Machine-learning estimates for materials that may not exist (not simulated directly):

Formula; Theory; Remark; CBO (second layer relative to the first layer) [eV]
β-(AlxGa1−x)2O3 (x = 0.125)/β-Al1.25In0.25Ga0.5O3 heterojunction, (001) orientation, at the in-plane lattice constant of β-Al0.75In0.5Ga0.75O3; an ML model of a dielectric-dependent hybrid + SOC; this method failed a lab check; 0.47
β-Al0.25In0.25Ga1.5O3/β-(AlxGa1−x)2O3 (x = 0.25) heterojunction, (−201) orientation, at the in-plane lattice constant of β-Al1.25Ga0.75O3; an ML model of a dielectric-dependent hybrid + SOC; this method failed a lab check; 0.34
PbSnxTi1−xO3 (x = 0.5)/PbHfxGe1−xO3 (x = 0.5) heterojunction, (001) orientation, at the in-plane lattice constant of PbSn0.5Ti0.5O3; an ML model of a dielectric-dependent hybrid + SOC; this method failed a lab check; 0.14
PbHfxGe1−xO3 (x = 0.25)/KTaxSb1−xO3 (x = 0.5) heterojunction, (001) orientation, at the in-plane lattice constant of SrTiO3; an ML model of a dielectric-dependent hybrid + SOC; this method failed a lab check; 1.11
La0.5Y0.5Al0.5Sc0.5O3/LaAlxLu1−xO3 (x = 0.25) heterojunction, (001) orientation, at the in-plane lattice constant of NdScO3; an ML model of a dielectric-dependent hybrid + SOC; this method failed a lab check; 0.40
AgNbxSb1−xO3 (x = 0.75)/Sr0.5Pb0.5Sn0.75Ge0.25O3 heterojunction, (001) orientation, at the in-plane lattice constant of SrSn0.25Ti0.75O3; an ML model of a dielectric-dependent hybrid + SOC; this method failed a lab check; 0.52
PbGeO3/BaSnO3 heterojunction, (001) orientation, at the in-plane lattice constant of Sr0.5Pb0.5SnO3; an ML model of a dielectric-dependent hybrid + SOC; this method failed a lab check; 1.26
YInO3/SrSnxTi1−xO3 (x = 0.5) heterojunction, (001) orientation, at the in-plane lattice constant of LaScO3; an ML model of a dielectric-dependent hybrid + SOC; this method failed a lab check; -0.13